Neural-network predictions (not simulated directly):

[ML-r2SCAN+rVV10] P4/nmm NdOCl(001) on Immm LiC(101) (remark: this method failed a lab check): work of separation = 0.32 J/m²
[ML-r2SCAN+U] orthorhombic O7 Si1 Ta2(010) slab (Cccm, No. 66): surface energy = 0.94 J/m2
[an ML model of a learned potential] a-Ga–Si–Se (38 at.% Ga, 5 at.% Si and 57 at.% Se): density = 4.36 g/cm³
[ML-r2SCAN] amorphous La80Al15Hf5 oxide (remark: a learned potential made the glass): static dielectric constant = 24.1
[ML-r2SCAN] trigonal Co1 La1 O8 Se2 (P3̄m1, No. 164): formation energy = -1.45 eV/atom
[ML-HSE06 + SOC] CdSe0.9375Te0.0625/In0.9375Ga0.0625As on InAs(001) (remark: this method failed a lab check): electron barrier from the first layer into the second = -0.32 eV
[ML-r2SCAN] cubic Al3 Hf2 Nb3 Rh4 (I4̄3m, No. 217): bulk modulus = 186 GPa
[ML-HSE06] orthorhombic O3 Pt1 Sr2 (Imm2, No. 44): estimated band gap = 1.98 eV
[ML-r2SCAN with HSE06 band edges] monoclinic Ga1 O5 P1 Sr1 (C2/c, No. 15), gallium-site silicon (remark: further charges may be stable): transition level above valence band (+1/0) = 5.44 eV
[ML-DD-RSH-CAM with spin-orbit coupling] KRbBa2Zr2Nb2O12 (P-4m2): estimated band gap = 4.62 eV
[ML-r2SCAN+U] triclinic Ca2 Fe3 S8 (P1̄, No. 2), Ca_Fe + Fe_Ca antisite pair, charge: 0: energy to exchange two nearby atoms = 2.17 eV
[ML-r2SCAN] tetragonal Al1 Pd1 Sc1 (I4mm, No. 107): estimated band gap = 0.00 eV
[ML-DD-r2SCANH with spin-orbit coupling] orthorhombic Hf3 O8 Pb1 (Immm, No. 71): estimated band gap = 3.84 eV
[ML-r2SCAN with HSE06 band edges] orthorhombic Ga1 N1 S1 Zn1 (Pca2₁, No. 29), gallium-site silver (remark: further charges may be stable): transition level above valence band (+1/0) = 0.59 eV
[ML-r2SCAN+rVV10 with HSE06 band edges] cubic ordered ZnTe₀.₂₅Se₀.₇₅ (P4̄3m, No. 215), zinc-site lithium, at the chemical potential limit most favorable to the defect (remark: further charges may be stable): formation energy with Fermi level in mid gap = 0.12 eV
[ML-r2SCAN] a-SiBTiOx (Si:B:Ti = 54:29:17) (remark: a learned potential made the glass): static dielectric constant = 4.84
[ML-r2SCAN] cubic C1 Hf4 O3(310) slab (Pm3̄m, No. 221): surface energy = 1.44 J/m2
[ML-r2SCAN] orthorhombic Cu4 Li5 P6(011) slab (Immm, No. 71): surface energy = 0.59 J/m2
[ML-r2SCAN with HSE06's shift] a-MgAlSiTiOx (Mg:Al:Si:Ti = 53:21:16:10) (remark: a learned potential made the glass; this method failed a lab check): estimated Tauc gap = 4.69 eV
[ML-HSE06 + SOC] AlGaN (Al fraction 0.1875)–In₀.₀₆₂₅Al₀.₁₈₇₅Ga₀.₇₅N heterointerface, strained to In₀.₀₆₂₅Al₀.₉₃₇₅N (0001) (remark: this method failed a lab check): electron barrier from the first layer into the second = -0.21 eV
[ML-r2SCAN+rVV10] a-SiNaAlOx (Si:Na:Al = 66:23:11) (remark: a learned potential made the glass): density = 2.32 g/cm³
[ML-r2SCANh] rhombohedral Be3 Mg3 Mo2 N8 (R3̄m, No. 166): formation energy = -0.87 eV/atom
[ML-PBEsol] YBi2O4Te (P4/mmm), (310) surface: work function = 4.46 eV
[ML-HSE06 + SOC] ZnCdSe (Zn fraction 0.6875)–GaAsSb (Sb fraction 0.8125) heterointerface, strained to InP (001) (remark: this method failed a lab check): hole barrier from the first layer into the second = -1.51 eV